{"compound": "HfO2-La2O3-Al2O3-ZrO2 glass (molar ratio 50:19.6:15.5:14.9)", "method": "ML-r2SCAN+rVV10", "remark": "a learned potential made the glass", "ρ [g/cm³]": 6.80}
{"compound": "Ba0.59Hf0.31Al0.1O0.91N0.3 glass", "method": "ML-r2SCAN+rVV10", "remark": "a learned potential made the glass", "formation energy [eV/atom]": -2.78}
{"compound": "SrO(100) [Fm-3m] covered by WC(10-10) [P-6m2]", "method": "ML-r2SCAN+rVV10 with HSE06 band edges", "remark": "this method failed a lab check", "Schottky barrier Φn [eV]": 3.84}
{"compound": "ScB7N8", "space_group": "Cm", "system": "B on N's site", "method": "ML-DD-RSH-CAM", "remark": "further charges may be stable", "(-/0) charge transition level above the VBM [eV]": 3.39}
{"compound": "interface between ScH2 and InGaP2(110)", "method": "ML-DFT-r2SCAN", "specific interfacial energy [J m⁻²]": 0.13}
{"compound": "RbEuAs", "space_group": "Pnma", "method": "ML-DFT-r2SCAN", "κL (avg., isotopically pure, 300 K, r2SCAN-BTE) [W/(m·K)]": 0.93}
{"compound": "Fm-3m Pt(100) on P-3m1 SrZn2As2(0001)", "method": "ML-r2SCAN+rVV10 with HSE06 band edges", "remark": "this method failed a lab check", "Schottky barrier Φn [eV]": 0.56}
{"compound": "MgTe", "space_group": "F-43m", "system": "interstitial Cu", "method": "an ML model of the study of a defect (r2SCAN+rVV10, against HSE06's band edges, with one trapped carrier's self-interaction removed)", "remark": "further charges may be stable", "defect formation energy at mid-gap under the most favorable growth conditions [eV]": 1.25}
{"compound": "anti-Ruddlesden–Popper Ca4Bi2O", "system": "antisite O on the Ca sublattice (O_Ca)", "method": "ML-DFT-HSE06", "remark": "further charges may be stable", "(0/+) charge transition level above the VBM [eV]": 0.02}
{"compound": "NbO(PO4)", "space_group": "P2_12_12_1", "system": "neutral O-site vacancy (V_O), oxygen chemical potential at its upper limit", "method": "ML-DFT-r2SCAN", "defect formation enthalpy ΔHf [eV]": 4.59}
{"compound": "Pt(001) on W2B(101) (CuAl2 structure)", "method": "ML-r2SCAN+rVV10", "remark": "this method failed a lab check", "interfacial work of separation [J m⁻²]": 5.49}
{"compound": "Y35Mg11InPdRu28", "space_group": "C2/m", "method": "ML-DFT-r2SCAN", "elastic shear modulus [GPa]": 39.4}